Q: What does ML-DFT (r2SCAN) give for Sr10SmAg4Pd2 (Pbam)?
A: The reflectance at 550 nm is 62 %.

Q: What does ML-r2SCAN with HSE06 band edges give for V5Si3/InGaP2(001) (remark: this method failed a lab check)?
A: The barrier height ΦBp is 0.9 eV.